Estimates from a network trained on simulations (not calculations)

Q: What does ML-r²SCAN give for amorphous (Al₂O₃)₀.₃₁₆(SrO)₀.₄₆₁(SiO₂)₀.₂₂₄ (remark: a learned potential made the glass)?
A: The DC dielectric constant is 9.1.

Q: What does ML-r²SCAN give for amorphous Hf₀.₅₁Al₀.₃₆Zr₀.₁₃O₀.₈₇₂N₀.₆₃₂ (remark: a learned potential made the glass)?
A: The DC dielectric constant is 19.5.

Q: What does ML-r²SCAN give for amorphous (SiO₂)₀.₈₂₄(Al₂O₃)₀.₁₅₃(Y₂O₃)₀.₀₂₄ (remark: a learned potential made the glass)?
A: The DC dielectric constant is 4.93.

Q: What does ML-r²SCAN give for amorphous Ge₁₉As₃₃Sb₈Te₄₀ (at.%) (remark: a learned potential made the glass)?
A: The DC dielectric constant is 23.8.

Task: estimate the ML-r²SCAN result for amorphous (ZnO)₀.₉₀₈(WO₃)₀.₀₇₁(Ga₂O₃)₀.₀₂ (remark: a learned potential made the glass).
Answer: DC dielectric constant 13.6

Q: What does ML-r²SCAN give for amorphous (La₂O₃)₀.₄₀₈(HfO₂)₀.₃₉₄(ZrO₂)₀.₁₉₇ (remark: a learned potential made the glass)?
A: The DC dielectric constant is 23.9.

Task: estimate the ML-r²SCAN result for amorphous (ZnO)₀.₇₉₃(In₂O₃)₀.₀₉₈(B₂O₃)₀.₀₅₂(SnO₂)₀.₀₅₇ (remark: a learned potential made the glass).
Answer: DC dielectric constant 13.0

Q: What does ML-r²SCAN give for amorphous Ta₆₄Sb₈S₂₈ (at.%) (remark: a learned potential made the glass)?
A: The DC dielectric constant is 19.5.

Q: What does ML-r²SCAN give for amorphous Si79B14Sr7 oxide (remark: a learned potential made the glass)?
A: The DC dielectric constant is 4.53.

Task: estimate the ML-r²SCAN result for amorphous Sn47Zn34Zr19 oxide (remark: a learned potential made the glass).
Answer: DC dielectric constant 16.2

Q: What does ML-r²SCAN give for amorphous Ge41Sb29S24Te6 (remark: a learned potential made the glass)?
A: The DC dielectric constant is 27.7.

Task: estimate the ML-r²SCAN result for amorphous (Al₂O₃)₀.₂₀₅(ZnO)₀.₃₄₄(HfO₂)₀.₃₃₁(In₂O₃)₀.₁₁₉ (remark: a learned potential made the glass).
Answer: DC dielectric constant 13.9